Note: every value here is a machine-learned estimate of the named method's result; none was calculated or measured. Some random noise has been added.

Surrogate r2SCAN | Zn on the Si sublattice placed at the YH2-on-Si(001) interface (remark: an idealized interface) | interface segregation energy | about -1.4 eV
For the In-on-Si substitution at the boundary between Si(001) and a film of VGe2 (CrSi2 type) (remark: an idealized interface), the surrogate r2SCAN segregation energy (energy change on moving the dopant from inside the semiconductor to its most stable interface site) is -1.25 eV.
For reference, the surrogate HSE06 pair binding energy (energy of the isolated neutral defects minus that of the neutral pair) for the first-neighbour pair formed by an empty Si lattice site and As occupying one Hf site in HfSiO4 is 4.7 eV.
For the segregation energy of Te substituting for Ge at the plane of contact between ZrGe2 and Ge(111) (remark: an idealized interface), surrogate r2SCAN yields -2.9 eV.
With the surrogate HSE06 functional, the binding energy (drop in energy from two distant neutral defects to one neutral pair) for a single Fe interstitial and Cr occupying one Si site on neighbouring sites in SiGe (F-43m) works out to 2.2 eV.
Within surrogate HSE06, the defect-pair binding energy (all species neutral, positive for attraction) for SiGe containing substitutional Ni on the Ge site and one Co atom in an interstitial position as nearest neighbours comes to 1.44 eV.
The interstitial trapping energy (energy before capture minus energy after, neutral charge states throughout) that surrogate HSE06 assigns to an extra W atom between lattice sites attached to a vacancy whose nearest neighbours include four Mg in Si (Fd-3m) is 2.4 eV.
Entry for interstitial W at the K/Si(111) interface (remark: an idealized interface): surrogate r2SCAN energy of segregation (dopant at the optimal interface site minus dopant in the semiconductor) = about -0.96 eV.
We consider interstitial Ag added to a vacant site bordered by three Be in substitutional positions in germanium (remark: all defects neutral), for which the surrogate HSE06 binding energy of the added interstitial is about 3.02 eV.
Method: surrogate HSE06; property: neutral-interstitial binding energy; structure: a complex of one vacancy and four Sn on adjoining lattice sites in Si (Fd-3m) after capturing the C interstitial; value: 3.8 eV.
The table lists the surrogate HSE06 incremental interstitial binding energy for an interstitial Ru atom trapped by a monovacancy with three Sn substituted in its first shell in Si (remark: all defects neutral) as 2.26 eV.
The interface segregation energy (referenced to the dopant inside the semiconductor, negative if the best interface site attracts it) that surrogate r2SCAN assigns to the CoSi/Ge(001) interface with Li at an interstitial site (remark: an idealized interface) is -1.0 eV.
Result for a pair of adjacent defects in Si comprising B occupying one Si site and a substitutional Cd atom, surrogate HSE06 level, neutral binding energy (referenced to the two isolated neutral defects, positive if pairing is favoured): about 0.5 eV.
